Estimates, from a fitted model

# ML-estimated thermal conductivity [W/(cm K)]; ML-estimated modulus of compression [GPa]; ML-estimated Vickers hardness [GPa]
NaBeBO3: 0.0375 70 5.6
chromium tin telluride (CrSnTe3): 0.0120 33.2 1.80
cobalt sodium sulfide (Co2NaS3): 0.0373 47.5 2.11
NbCaSn intermetallic: 0.064 68 3.42
cobalt lead oxide (Co0.05Pb0.95O): 0.0178 32.0 2.01
bismuth palladium iridium oxide (BiPdIrO6): 0.0409 140 6.4
Ba(HS)2: 0.0227 21.1 1.08
Zr1.03Te1.2S0.8: 0.0322 34.5 1.53